Estimates for ideal, clean interfaces

I4/mcm Mo5Ge3(101) on R-3m B13C2(0001) by ML-estimated r2SCAN+rVV10 -> work of separation 3.85 J/m²
Na (110) on a N-terminated ε-Fe2N-type Ta2N (0001) substrate by ML-estimated r2SCAN+rVV10 (remark: this method has passed no lab check, and failed one on pairs that react) -> work of separation 1.41 J/m²
Mo (110) on a molybdenum disilicide-type MoSi2 (101) substrate by ML-estimated r2SCAN+rVV10 (remark: this method has passed no lab check, and failed one on pairs that react) -> work of separation 4.38 J/m²
Fm-3m PbS(111) on Fm-3m Rb2O(111) by ML-estimated r2SCAN+rVV10 -> work of separation 0.95 J/m²
CuPd (110) on a CrB-type YSi (010) substrate by ML-estimated r2SCAN+rVV10 (remark: this method has passed no lab check, and failed one on pairs that react) -> work of separation 3.16 J/m²
Hf(0001) on MgTiO3(0001) (ilmenite structure) by ML-estimated r2SCAN+rVV10 (remark: this method failed a lab check: a work of adhesion's change between two substrates) -> work of separation 2.24 J/m²
Fd-3m Si(110) on R3m InSe(0001) by ML-estimated r2SCAN+rVV10 -> work of separation 0.56 J/m²
tetragonal Hf5Te4 (110) deposited on rhombohedral ZnSnF6 (01-12) by ML-estimated r2SCAN+rVV10 (remark: this method failed a lab check: work of separation) -> work of separation 0.78 J/m²
hexagonal Ni3N (0001) deposited on hexagonal Nb5N6 (0001) by ML-estimated r2SCAN+rVV10 -> work of separation 2.97 J/m²
Imm2 Cu2GeTe3(010) on Fm-3m HfO2(110) by ML-estimated r2SCAN+rVV10 (remark: this method failed a lab check: work of separation) -> work of separation 0.47 J/m²
cubic Ti2C (110) deposited on cubic BAs (110) by ML-estimated r2SCAN+rVV10 (remark: this method failed a lab check: work of separation) -> work of separation 3.16 J/m²
cubic Ti3AlC (111) deposited on hexagonal Co (10-11) by ML-estimated r2SCAN+rVV10 -> work of separation 4.8 J/m²
orthorhombic MoP2 (010) deposited on orthorhombic MgSiN2 (100) by ML-estimated r2SCAN+rVV10 (remark: this method failed a lab check: work of separation) -> work of separation 1.72 J/m²
cubic Mo (100) deposited on orthorhombic Ir3Si4 (100) by ML-estimated r2SCAN+rVV10 -> work of separation 5.05 J/m²
tetragonal Bi2O2Se (112) deposited on tetragonal MnO2 (100) by ML-estimated r2SCAN+rVV10 -> work of separation 0.73 J/m²
orthorhombic PtSi (101) deposited on hexagonal WC (10-11) by ML-estimated r2SCAN+rVV10 -> work of separation 3.4 J/m²
Pt (001) on a M′-fergusonite-type YTaO4 (−111) substrate by ML-estimated r2SCAN+rVV10 (remark: this method failed a lab check: a work of adhesion's change between two substrates) -> work of separation 1.07 J/m²
cubic K3AuO (100) deposited on cubic CaTe (100) by ML-estimated r2SCAN+rVV10 -> work of separation 0.35 J/m²
Sr (001) on an YB-terminated aluminium diboride-type YB2 (11−21) substrate by ML-estimated r2SCAN+rVV10 (remark: this method has passed no lab check, and failed one on pairs that react) -> work of separation 1.59 J/m²
cubic NaCl (100) deposited on tetragonal RbAgO (110) by ML-estimated r2SCAN+rVV10 -> work of separation 0.29 J/m²
cubic Nb (100) deposited on hexagonal Mg (0001) by ML-estimated r2SCAN+rVV10 -> work of separation 2.3 J/m²
tetragonal CuAl2 (101) deposited on monoclinic As2Te3 (001) by ML-estimated r2SCAN+rVV10 (remark: this method failed a lab check: work of separation) -> work of separation 0.95 J/m²
orthorhombic Rh2O3 (100) deposited on tetragonal CaHBr (001) by ML-estimated r2SCAN+rVV10 -> work of separation 0.85 J/m²
Pd (001) on a molybdenum disilicide-type WSi2 (101) substrate by ML-estimated r2SCAN+rVV10 (remark: this method has passed no lab check, and failed one on pairs that react) -> work of separation 4.3 J/m²
R32 Ni3S2(10-11) on Pm-3m Cu3Au(100) by ML-estimated r2SCAN+rVV10 -> work of separation 2.24 J/m²
tetragonal ZnGa2S4 (100) deposited on tetragonal Mg2NF (101) by ML-estimated r2SCAN+rVV10 -> work of separation 0.45 J/m²
Sr (001) on a B-terminated aluminium diboride-type TiB2 (0001) substrate by ML-estimated r2SCAN+rVV10 (remark: this method has passed no lab check, and failed one on pairs that react) -> work of separation 3.01 J/m²
cubic CdTe (100) deposited on hexagonal MoTe2 (0001) by ML-estimated r2SCAN+rVV10 -> work of separation 0.25 J/m²
orthorhombic Nd2S3 (101) deposited on rhombohedral KHoS2 (10-14) by ML-estimated r2SCAN+rVV10 -> work of separation 0.8 J/m²
Ni(111) on Ti2N(110) (anti-rutile structure) by ML-estimated r2SCAN+rVV10 (remark: this method has passed no lab check, and failed one on pairs that react) -> work of separation 3.87 J/m²
tetragonal In (110) deposited on cubic PdCu3 (100) by ML-estimated r2SCAN+rVV10 -> work of separation 2.53 J/m²
Fm-3m Pd(100) on I-42d AgAlTe2(110) by ML-estimated r2SCAN+rVV10 (remark: this method failed a lab check: work of separation) -> work of separation 2.2 J/m²